Estimates for ideal, clean interfaces

surrogate r²SCAN+rVV10 predicts that Ba₂ZrS₄(001)/Mg₂GeO₄(110) has a work of separation (WoS) of 0.93 J m⁻². surrogate r²SCAN+rVV10 gives ZrC(100)/NiSb(10-11) a work of separation (WoS) of 2.26 J m⁻². surrogate r²SCAN+rVV10 predicts that KNbO₃(100)/ZnAl₂Se₄(001) has a work of separation (WoS) of 0.75 J m⁻². surrogate r²SCAN+rVV10 gives TaSi₂(10-11)/body-centered cubic W(110) a work of separation (WoS) of 4.51 J m⁻². surrogate r²SCAN+rVV10 gives Li(110)/Si(111) (remark: this method failed a lab check: work of separation) a work of separation (WoS) of 2.47 J m⁻². surrogate r²SCAN+rVV10 gives Fd-3m NdPt2(111) on P63/mmc Tm(0001) a work of separation (WoS) of 3.51 J m⁻². surrogate r²SCAN+rVV10 predicts that LiTl(110)/Mo₃Si(110) has a work of separation (WoS) of 2.56 J m⁻². surrogate r²SCAN+rVV10 gives I-4 Cu2ZnSnSe4(100) on P4/nmm AgLaOS(001) a work of separation (WoS) of 0.98 J m⁻². surrogate r²SCAN+rVV10 predicts that the MgF₂(100)/Pb(001) interface (remark: this method failed a lab check: a work of adhesion's change between two substrates) has an interfacial cleavage energy of 0.28 J m⁻². surrogate r²SCAN+rVV10 predicts that TiIr₃(111)/CrB(021) has a work of separation (WoS) of 5.74 J m⁻². surrogate r²SCAN+rVV10 predicts that PdSi(011)/YB₄(100) has a work of separation (WoS) of 2.56 J m⁻². surrogate r²SCAN+rVV10 predicts that Cmcm YGe3(001) on Fm-3m Al(111) has a work of separation (WoS) of 1.61 J m⁻². surrogate r²SCAN+rVV10 gives I41/a SrWO4(112) on R-3m NaYS2(0001) a work of separation (WoS) of 0.46 J m⁻². surrogate r²SCAN+rVV10 gives the MoB(110)/Pd(001) interface (remark: this method has passed no lab check, and failed one on pairs that react) an interfacial cleavage energy of 4.16 J m⁻². surrogate r²SCAN+rVV10 gives MnPS₃(001)/cubic ZnS(110) a work of separation (WoS) of 0.2 J m⁻². surrogate r²SCAN+rVV10 gives SiO₂(101) [P4₁2₁2]/ε-GaSe(0001) a work of separation (WoS) of 0.71 J m⁻².